Estimated by a model fitted to DFT

Compound  Symmetry  System  Method  Result
rutile SnO$_2$  #136  $\mathrm{C_{i}}$-$\mathrm{K_{i}}$ associate  ML-predicted hybrid DFT (HSE06)  binding energy E$_b$ for ($\mathrm{C_{i}}$–$\mathrm{K_{i}}$)$^{5+}$ formed from $\mathrm{C_{i}}^{4+}$ + $\mathrm{K_{i}}^{+}$ (> 0 is attractive) -1.1 eV
zinc-blende Si$_{0.5}$Ge$_{0.5}$  #216  $\mathrm{Pd_{Ge}}$-$\mathrm{O_{i}}$ associate, atomically ordered alloy  ML-hybrid DFT (HSE06)  binding energy E$_b$ for ($\mathrm{Pd_{Ge}}$–$\mathrm{O_{i}}$)$^{2-}$ formed from $\mathrm{Pd_{Ge}}^{2-}$ + $\mathrm{O_{i}}^{0}$ (> 0 is attractive) 0.44 eV
4H-SiC  P63mc  F on C's site next to S on C's site  ML-estimated hybrid DFT (HSE06)  binding energy E$_b$ for ($\mathrm{F_{C}}$–$\mathrm{S_{C}}$)$^{-}$ formed from $\mathrm{F_{C}}^{-}$ + $\mathrm{S_{C}}^{0}$ (> 0 is attractive) 1.66 eV
MgO  Fm-3m  Ag on Mg's site next to Ga on O's site  surrogate hybrid DFT (HSE06)  binding energy E$_b$ for ($\mathrm{Ag_{Mg}}$–$\mathrm{Ga_{O}}$)$^{2+}$ formed from $\mathrm{Ag_{Mg}}^{-}$ + $\mathrm{Ga_{O}}^{3+}$ (> 0 is attractive) 2.32 eV
sinoite (Si$_2$N$_2$O)  -  $\mathrm{Sn_{Si}}$-$\mathrm{V_{N}}$ associate  ML-estimated hybrid DFT (HSE06)  binding energy E$_b$ for neutral pair from neutral constituents (> 0 is attractive) 2.02 eV
α-Al$_2$O$_3$  -  $\mathrm{Li_{Al}}$-$\mathrm{Li_{Al}}$ associate  ML-hybrid DFT (HSE06)  binding energy E$_b$ for ($\mathrm{Li_{Al}}$–$\mathrm{Li_{Al}}$)$^{0}$ formed from $\mathrm{Li_{Al}}^{0}$ + $\mathrm{Li_{Al}}^{0}$ (> 0 is attractive) 1.42 eV
tungstenite (WS$_2$)  #194  $\mathrm{Ga_{W}}$-$\mathrm{Na_{W}}$ associate  surrogate hybrid DFT (HSE06)  binding energy E$_b$ for ($\mathrm{Ga_{W}}$–$\mathrm{Na_{W}}$)$^{2-}$ formed from $\mathrm{Ga_{W}}^{-}$ + $\mathrm{Na_{W}}^{-}$ (> 0 is attractive) 0.53 eV
monoclinic indium gallium zinc oxide (InGaZnO$_4$)  #10  $\mathrm{Si_{Zn}}$-$\mathrm{Ta_{In}}$ associate, atomically ordered alloy  ML-predicted hybrid DFT (HSE06)  binding energy E$_b$ for Fermi energy at the valence band edge (> 0 is attractive) -0.92 eV
tetragonal ZrSiO$_4$  #141  $\mathrm{Sc_{Zr}}$-$\mathrm{Zn_{Si}}$ associate  ML-estimated hybrid DFT (HSE06)  binding energy E$_b$ for ($\mathrm{Sc_{Zr}}$–$\mathrm{Zn_{Si}}$)$^{+}$ formed from $\mathrm{Sc_{Zr}}^{0}$ + $\mathrm{Zn_{Si}}^{+}$ (> 0 is attractive) 0.58 eV
zinc-blende ZnS  F-43m  Sc on Zn's site next to Y on Zn's site  ML-hybrid DFT (HSE06)  binding energy E$_b$ for ($\mathrm{Sc_{Zn}}$–$\mathrm{Y_{Zn}}$)$^{0}$ formed from $\mathrm{Sc_{Zn}}^{-}$ + $\mathrm{Y_{Zn}}^{+}$ (> 0 is attractive) 0.73 eV
bixbyite In$_2$O$_3$  -  $\mathrm{Cr_{i}}$-$\mathrm{Cr_{i}}$ associate  ML-estimated hybrid DFT (HSE06)  binding energy E$_b$ for neutral pair from neutral constituents (> 0 is attractive) 0.85 eV
ceria (CeO$_2$)  -  $\mathrm{Sc_{Ce}}$-$\mathrm{H_{i}}$ associate  estimated hybrid DFT (HSE06)  binding energy E$_b$ for neutral pair from neutral constituents (> 0 is attractive) 3.21 eV